Estimated by a model fitted to DFT

Pa-3 PtAs2(100) on F-43m TiNiSn(110) was studied in ML-estimated r2SCAN+rVV10, where its ideal work of separation (W_sep) equals 2.6 J m-2. Within ML-estimated r2SCAN+rVV10, a SrRuO₃(010)/Mo(111) stack is found to have an ideal work of separation (W_sep) of 4.47 J m-2. Within ML-estimated r2SCAN+rVV10, a Fe(110) coating on rutile-structured GeO₂(110) (remark: this method failed a lab check: a work of adhesion's change between two substrates) is found to have a separation work of 1.88 J m-2. P63/mmc RhTe(10-10) on P6/mmm SrPd5(10-10) was studied in ML-estimated r2SCAN+rVV10, where its ideal work of separation (W_sep) equals 2.12 J m-2. a PtSe₂(0001)/Ta₂Se₃(101̄) stack was studied in ML-estimated r2SCAN+rVV10, where its ideal work of separation (W_sep) equals 0.36 J m-2. Within ML-estimated r2SCAN+rVV10, Fm-3m LaH2(110) on I4mm BaSrTi2O6(100) [perovskite (110)] (remark: this method failed a lab check: work of separation) is found to have an ideal work of separation (W_sep) of 1.94 J m-2. a MgCu₂(111)/La₂BiO₂(101) stack was studied in ML-estimated r2SCAN+rVV10, where its ideal work of separation (W_sep) equals 1.55 J m-2. Pm-3m KZnF3(110) on P-42m AgIn5Se8(001) was studied in ML-estimated r2SCAN+rVV10, where its ideal work of separation (W_sep) equals 0.28 J m-2. I41md NbP(001) on C2/c BiVO4(010) was studied in ML-estimated r2SCAN+rVV10 (remark: this method failed a lab check: work of separation), where its ideal work of separation (W_sep) equals 2.76 J m-2. Within ML-estimated r2SCAN+rVV10, a TiAl₃(001)/TaAs(001) stack is found to have an ideal work of separation (W_sep) of 4.39 J m-2. Within ML-estimated r2SCAN+rVV10, Cmcm ZrSi2(010) on I4/mmm HfH2(112) is found to have an ideal work of separation (W_sep) of 2.89 J m-2. Within ML-estimated r2SCAN+rVV10, a Li₂O(111)/Na₂O(111) stack is found to have an ideal work of separation (W_sep) of 0.65 J m-2.